{"compound": "MgTi2FeZr2Al2", "space_group": "P-4m2", "method": "ML-DFT-r2SCAN", "elastic tensor component C13 [GPa]": 82}
{"compound": "tantalum vanadium sulfide Ta4V12S31", "space_group": "R3m", "method": "ML-DFT-r2SCAN", "elastic tensor component C13 [GPa]": 23}
{"compound": "NbCr2C2", "space_group": "P63/mmc", "method": "ML-DFT-r2SCAN", "elastic tensor component C13 [GPa]": 108}
{"compound": "intermetallic Rh5Ir", "space_group": "Cmmm", "method": "ML-DFT-r2SCAN", "elastic tensor component C13 [GPa]": 201}
{"compound": "Cs5Ge3N", "space_group": "P6_3/mcm", "method": "ML-DFT-r2SCAN", "elastic tensor component C13 [GPa]": 8}
{"compound": "Sr2Lu3B5IrRu2", "space_group": "I4/mmm", "method": "ML-DFT-r2SCAN", "elastic tensor component C13 [GPa]": 29}
{"compound": "intermetallic Y5Zr5Zn2Ni4", "space_group": "Amm2", "method": "ML-DFT-r2SCAN", "elastic tensor component C13 [GPa]": 66}
{"compound": "Y6NbCuNi6Pd2", "space_group": "Pmmm", "method": "ML-DFT-r2SCAN", "elastic tensor component C13 [GPa]": 81}
{"compound": "scandium aluminum zinc silicide ScAlZn2Si2", "space_group": "P2/c", "method": "ML-DFT-r2SCAN", "elastic tensor component C13 [GPa]": 56}
{"compound": "hafnium molybdenum carbide Hf3MoC4", "space_group": "R-3m", "method": "ML-DFT-r2SCAN", "elastic tensor component C13 [GPa]": 147}
{"compound": "Hf3Zr16Sn7Ge3B7", "space_group": "P6_3/mmc", "method": "ML-DFT-r2SCAN", "elastic tensor component C13 [GPa]": 65}
{"compound": "Ag2SbF5", "space_group": "P2_12_12_1", "method": "ML-DFT-r2SCAN", "elastic tensor component C13 [GPa]": 24}
{"compound": "intermetallic Ti2AlCo3", "space_group": "Cmmm", "method": "ML-DFT-r2SCAN", "elastic tensor component C13 [GPa]": 107}
{"compound": "FeB2TeO8", "space_group": "Cmmm", "method": "ML-r²SCAN+U", "elastic tensor component C13 [GPa]": 91}
{"compound": "Y7CBr12", "space_group": "R3", "method": "ML-r²SCAN+rVV10", "elastic tensor component C13 [GPa]": 15}
{"compound": "tantalum magnesium ruthenium oxide TaMgRuO6", "space_group": "P-31c", "method": "ML-DFT-r2SCAN", "elastic tensor component C13 [GPa]": 99}